Approximate values: calculated results with some random noise added.

For an arsenic substitutional paired with a nitrogen substitutional in carbon (Fd-3m), the approximate HSE pair binding energy for neutral pair from neutral constituents (positive means attraction) is 2.56 eV.
In this work, the pair binding energy for neutral pair from neutral constituents (positive means attraction) for a platinum substitutional paired with interstitial silicon in silicon (remark: Pt_Si–Si_i(0) has rearranged away from the named sites) at the approximate HSE level is about 3.44 eV.
The approximate HSE value of the pair binding energy for neutral pair from neutral constituents (positive means attraction) for a gold substitutional paired with oxygen in an interstitial position in silicon is about 0.26 eV.
Evaluating the pair binding energy for neutral pair from neutral constituents (positive means attraction) for a gallium substitutional paired with a gallium substitutional in germanium (remark: Ga_Ge–Ga_Ge(0) may not be converged) with approximate HSE gives about -0.07 eV.
Approximate HSE puts the pair binding energy for neutral pair from neutral constituents (positive means attraction) for an oxygen dopant on a nitrogen site paired with a scandium dopant on a gallium site in gallium nitride at about 0.1 eV.
